Q: What does ML-r2SCAN meta-GGA give for the (100) face of tetragonal AuPdGe3 in No. 107?
A: The r²SCAN adsorption energy of H is 0.1 eV.